Surrogate-model predictions

Task: estimate the ML-HSE06 result for one Mg atom in place of a host In atom directly beside substitutional As on the In site in zinc-blende InP (F-43m).
Answer: Fermi-level-dependent binding energy at the conduction band's bottom 0.12 eV

Q: What does ML-estimated HSE06 give for the Te_Si-Cr_i pair in silicon?
A: The binding energy (positive if they attract) (between neutral defects) is 0.75 eV.